Machine-learned estimates follow: all values approximate what the named method would give, and none is a calculation or measurement. Some random noise has been added.

With surrogate HSE06, the binding energy (neutral pair relative to its separate neutral parts, positive if bound) for the first-neighbour pair formed by Cr on the Al sublattice and the S_N substitutional defect in AlN (P63mc) is 1.47 eV.
This section concerns the first-neighbour pair formed by substitutional P on the O site and one Ag atom in place of a host Ti atom in rutile TiO2 (remark: all defects neutral), whose defect-defect binding energy in surrogate HSE06 is about 4.5 eV.
The surrogate HSE06 functional places the binding energy (drop in energy from two distant neutral defects to one neutral pair) for Pd occupying one Al site and the Ag_i defect on neighbouring sites in AlAs (F-43m) at 1.14 eV.
The surrogate HSE06 functional places the pairwise binding energy for Sr substituting for Mo with Te at a site normally held by S as its nearest neighbour in bulk 2H-MoS2 (remark: all defects neutral) at -0.1 eV.
Note on a complex of an extra Mn atom between lattice sites and the Hf_i defect at nearest-neighbour separation in bixbyite In2O3: pair binding strength (energy by which the neutral pair lies below its separate neutral constituents) with surrogate HSE06 is -0.7 eV.
